Estimated by a model fitted to DFT

Calculations on an Al(001) coating on Ti-terminated Mn5Si3-structured Ti5Si3(0001) with estimated r2SCAN+rVV10 (remark: this method has passed no lab check, and failed one on pairs that react) yield a work of separation of 3.05 J/m².